Approximate values from a learned model for materials that may not exist (not first-principles results):

Calculations on Fe$_{4}$MnSn$_{6}$ (I$\bar{4}$2m) with ML-DFT (PBEsol) yield a resistivity ρ at 300 K of 108 micro-ohm cm.